Surrogate-model predictions

With ML-predicted HSE06, we obtain for Mg on Hf's site next to Mn on Hf's site in monoclinic HfO2 a binding energy (attraction positive) for Mg_Hf(-2) + Mn_Hf(-2) → Mg_Hf–Mn_Hf(-4) of -0.76 eV.
With surrogate HSE06, we obtain for the Be_Si-P_Si complex in β-SiC an energy lowering upon pairing, Be_Si(-2) + P_Si(+1) → Be_Si–P_Si(-1) of 0.97 eV.